crystal & space group & method & remark & theoretical minimum κ$_{L}$ [W/(m·K)] \\
\hline
Ag$_{3}$Al & Pm$\bar{3}$m, no. 221 & ML-DFT (r2SCAN) & probably metallic, and in good metals electrons carry most of the heat & 0.641 \\